Machine-learning estimates (not simulated directly).

crystal & symmetry & method & E$_{coh}$ per atom [eV atom⁻¹] \\
\hline
Ti$_{47}$NiIr$_{48}$ & Pm & ML-DFT-r2SCAN & 6.8 \\
YBi$_3$O$_6$ & C2 & ML-r2SCAN+rVV10 & 4.9 \\
P$_2$ZnN & P$\bar{3}$m1 & ML-DFT-r2SCAN & 3.4 \\
Sr$_4$Sc$_9$Al$_3$Te$_{20}$Se$_2$ & C2 & ML-r2SCAN+rVV10 & 4.4 \\
CaTiO$_3$ & R3m & ML-DFT-r2SCAN & 6.5 \\
Nb$_3$W$_2$B$_6$ & Cmmm & ML-DFT-r2SCAN & 7.3 \\
ordered Ta$_{0.5}$Nb$_{0.5}$Ge$_3$ & Fmm2 & ML-DFT-r2SCAN & 4.8 \\
Rh2GaSi & P4/mmm & ML-DFT-r2SCAN & 5.2 \\
CuSc$_2$Se$_2$F$_4$ & Pca2$_1$ & ML-r2SCAN+rVV10 & 5.3 \\
InLaRh2Al4 & Amm2 & ML-DFT-r2SCAN & 4.7 \\
YbHfAl$_2$ & Cmcm & ML-DFT-r2SCAN & 4.3 \\
Sc$_3$ZrCu$_4$ & R$\bar{3}$m & ML-DFT-r2SCAN & 4.4 \\
Cd$_4$DyScTi$_4$O$_{15}$ & Cmmm & ML-DFT-r2SCAN & 5.8 \\
Bi3HgRu4O14 & R-3m & ML-DFT-r2SCAN & 4.4 \\
ordered Cs$_2$SrHf$_{0.5}$Ti$_{0.5}$S$_6$ & P4$_1$22 & ML-DFT-r2SCAN & 4.1 \\
Nb$_3$Ta$_2$Si$_3$ & P6$_3$/mcm & ML-DFT-r2SCAN & 6.8 \\
KPbLaSn(P$_2$S$_6$)$_2$ & P1 & ML-DFT-r2SCAN & 3.8 \\
AgSeS & P2/m & ML-DFT-r2SCAN & 2.8 \\
Ni$_4$GePt & P4mm & ML-DFT-r2SCAN & 4.8 \\
Cu$_2$NiRhO$_6$ & P2$_1$/c & ML-DFT-r2SCAN & 4.3 \\
Co$_3$B & Pnma & ML-r2SCAN+rVV10 & 5.4 \\
Mn$_5$Pd$_6$Zn & Immm & ML-DFT-r2SCAN & 4.1 \\
Al3InHg2Te4 & P-4m2 & ML-r2SCAN+rVV10 & 2.8 \\
ordered Ta$_2$MnIn$_{0.5}$Al$_{0.5}$ & P$\bar{4}$m2 & ML-DFT-r2SCAN & 5.6 \\